Surrogate-model predictions

formula  space group  system  theory  remark  result
3C-SiC  F-43m  nearest-neighbor pair of the C vacancy and Ca replacing a Si atom  ML-estimated HSE06  shallow levels aren't counted  transition level above valence band (+1/0) 0.57 eV
wurtzite AlN  -  complex of As substituting for Al and La at a site normally held by Al at nearest-neighbour separation  ML-estimated HSE06  shallow levels aren't counted  transition level above valence band (+2/0) 3.11 eV
α-quartz SiO2  -  empty Si lattice site as a nearest neighbour of substitutional Ca on the Si site  surrogate HSE06  shallow levels aren't counted  +2/+1 level relative to the VBM 0.4 eV
rutile TiO2  -  Ca in place of one Ti atom next to a Mn atom at an interstitial site  surrogate HSE06  shallow levels aren't counted  position of the +2/+1 level above the VBM 1.31 eV
zinc-blende CdTe  F-43m  interstitial Li next to interstitial vanadium (V, which isn't a vacancy)  ML-estimated HSE06  shallow levels aren't counted  transition level above valence band (+2/+1) 1.13 eV
wurtzite GaN  -  nearest-neighbour configuration of the N_i defect and Hf occupying one Ga site  ML-predicted HSE06  shallow levels aren't counted  position of the +2/+1 level above the VBM 0.93 eV
2H-MoS2  P63/mmc  Re on Mo's site next to interstitial N  ML-estimated HSE06  shallow levels aren't counted  +2/+1 level, VBM-referenced 0.04 eV
baddeleyite-type HfO2  -  N occupying one O site and a vacancy left by a missing O atom side by side  ML-HSE06  shallow levels aren't counted  transition level above valence band (-1/-2) 5.57 eV
m-ZrO2  -  Fe interstitial directly beside the Al-on-Zr substitution  estimated HSE06  shallow levels aren't counted  transition level above valence band (-1/-2) 5.2 eV
zinc-blende AlAs  -  Be on Al's site next to Sr on Al's site  ML-estimated HSE06  shallow levels aren't counted  ε(-1/-2) referenced to the valence band edge 0.99 eV
rutile SnO2  -  substitutional gallium on the tin sublattice beside substitutional boron on the tin sublattice  surrogate HSE06  shallow levels aren't counted  ε(0/-1) above the valence band maximum 1.3 eV
HfZrO4  Pc  Fe on Hf's site next to In on Zr's site, an ordered alloy  surrogate HSE06  shallow levels aren't counted  E(-3/-4) − E_VBM 5.42 eV
bulk hexagonal BN  -  one Si atom in place of a host B atom with substitutional C on the B site as its nearest neighbour  estimated HSE06  shallow levels aren't counted  ε(+1/0) above the valence band maximum 3.05 eV
bulk 2H-WS2  -  Na_W-Ni_W pair  estimated HSE06  shallow levels aren't counted  thermodynamic charge transition level (-1/-2) from the valence band 0.75 eV
diamond-cubic Ge  -  Fe at an interstitial site in the first coordination shell of substitutional Bi on the Ge site  ML-predicted HSE06  shallow levels aren't counted  +2/+1 thermodynamic level (from VBM) 0.18 eV
α-Al2O3  -  one Li atom in place of a host Al atom with Sb substituting for Al as its nearest neighbour  surrogate HSE06  shallow levels aren't counted  +2/+1 ionization level above the VBM 0.52 eV
bulk 2H-WSe2  -  extra F atom between lattice sites paired with a single Fe interstitial at nearest-neighbour distance  surrogate HSE06  shallow levels aren't counted  thermodynamic charge transition level (+1/0) from the valence band 0.81 eV
rhombohedral LaAlO3  -  Ni at an interstitial site as a nearest neighbour of an extra Na atom between lattice sites  ML-HSE06  shallow levels aren't counted  transition level above valence band (+2/+1) 3.31 eV